At the ML-r²SCAN+rVV10 level, non-crystalline Al<sub>49</sub>Mo<sub>27</sub>H<sub>24</sub> (ρ = 2.104 g/cm³) (remark: a learned potential made the glass) shows a Young's modulus of 132 GPa.
According to ML-r²SCAN+rVV10, amorphous Ge47Zr28Sn25 oxide (remark: a learned potential made the glass) has a Young's modulus of 94 GPa.